Estimates, from a fitted model

# ML-estimated bulk modulus [GPa]; ML-estimated formation enthalpy [eV/atom]; ML-estimated volume per atom [Å³]; ML-estimated Debye temperature θ_D [K]; ML-estimated melting point [K]
SrMg₂As₂ | 48.6, -1.08, 25.0, 346, 1755
Ba3Ti2Fe8Si31 | 124, -0.34, 14.85, 604, 1550
Se₀.₉₇Sb₁.₄V₀.₆ | 59, -0.41, 23.2, 230, 1119
Ba₂CaCu₂Bi₂O₈ | 65, -1.94, 15.36, 300, 1438
OsC₄IO₄ | 12.9, -0.62, 19.70, 182, 715
TlAs | 49.3, 0.00, 28.5, 171, 714
Rh₂B₃ | 261, -0.29, 9.48, 560, 1788
CsEuMg₄As₄ | 34.5, -0.97, 26.9, 249, 1567